{"compound": "rhombohedral TiSc2CaO6", "space_group": "R3, no. 146", "system": "H(i)", "method": "ML-HSE06", "remark": "further charges may be stable", "acceptor level (0/-) above Ev [eV]": 4.5}
{"compound": "SnO", "space_group": "P4/nmm", "system": "(001) surface", "method": "ML-r²SCAN", "ionization energy [eV]": 4.3}
{"compound": "a-Ge18Sb13Se69", "method": "an ML model of a learned potential", "mass density (ρ) [g/cm^3]": 4.4}
{"compound": "monoclinic MnAgBr4", "space_group": "C2/c, no. 15", "method": "ML-r2SCAN+U+rVV10", "electron effective mass m* [m0]": 3}
{"compound": "rhombohedral YAgO2", "space_group": "R-3m, no. 166", "system": "Ag(i)", "method": "ML-r2SCAN with HSE06 band edges", "remark": "further charges may be stable", "acceptor level (0/-) above Ev [eV]": 3.0}
{"compound": "monolayer PtS2 in contact with AuAl2 (111)", "method": "ML-r2SCAN+rVV10 with HSE06 band edges", "remark": "this method failed a lab check", "barrier height ΦBn [eV]": 1.0}
{"compound": "Cs3YBi2S6", "space_group": "C2/m", "system": "(111) surface", "method": "ML-r2SCAN+rVV10", "surface formation energy [J/m2]": 0.4}
{"compound": "amorphous 47.1La2O3-35.3ZrO2-17.6HfO2 (mol%)", "method": "ML-r2SCAN+rVV10", "remark": "a learned potential made the glass", "E [GPa]": 96}
{"compound": "junction between Ga0.5625Al0.4375As and In0.125Al0.8125Ga0.0625P, coherently strained to (001)-oriented In0.125Al0.875As", "method": "ML-HSE06+SOC", "remark": "this method failed a lab check", "conduction band step from Al0.4375Ga0.5625As to In0.125Al0.8125Ga0.0625P [eV]": -0.5}
{"compound": "rhombohedral In2Be3Se6", "space_group": "R3, no. 146", "system": "V(In)", "method": "ML-r2SCAN+rVV10 with HSE06 band edges", "remark": "further charges may be stable", "acceptor level (0/-) above Ev [eV]": 0.8}
{"compound": "amorphous Sb51As2Se29Te18", "method": "ML-r2SCAN+rVV10", "remark": "a learned potential made the glass", "mass density (ρ) [g/cm^3]": 5.7}
{"compound": "LiBeAs", "space_group": "R3m", "method": "ML-r2SCAN+rVV10", "K0 [GPa]": 67}